Ti2TaS6 [C2/m]
functional: ML-r2SCAN+rVV10
predicted electronic band gap: 0.00 eV